Approximate values: calculated results with some random noise added.

The approximate PBE0 result for the trap level Et − Ev (0/3-) of N on O's site next to a vacancy of La in hexagonal La2O3 (P-3m1) (remark: the host may rearrange around N_O–v_La(0)) is about 3.06 eV.
We report the approximate r2SCAN trap level Et − Ev (-/2-) for the Ti_Mo-N_S associate in 2H-MoS2 (P63/mmc) as about 0.62 eV.
The approximate HSE06 functional places the trap level Et − Ev (2-/4-) for the Si_La-Ge_La associate in A-La2O3 (remark: some electrons of Ge_La–Si_La(-4) may be the host's own; Ge_La–Si_La(-4) may not be converged; the host may rearrange around Ge_La–Si_La(-4)) at about 4.70 eV.
For reference, the approximate HSE06 trap level Et − Ev (4+/3+) for the Sr_Hf-N_O associate in monoclinic HfO2 (P21/c) (remark: the host may rearrange around N_O–Sr_Hf(+4); N_O–Sr_Hf(+4) may not be converged) is about -0.16 eV.
Estimated trap level Et − Ev (-/3-) for the La_Hf-Ca_Hf associate in monoclinic HfO2 (remark: the host may rearrange around Ca_Hf–La_Hf(-1)) (approximate PBE0): 2.40 eV.
For the Si_Sc-Si_Sc associate in cubic Sc2O3 (remark: the host may rearrange around Si_Sc–Si_Sc(+4)), we find the approximate HSE06 trap level Et − Ev (4+/3+) to be 0.7 eV.
Our approximate HSE06 estimate of the trap level Et − Ev (0/-) for the Ti_Hf-B_Si associate in zircon-type HfSiO4 is about 1.32 eV.
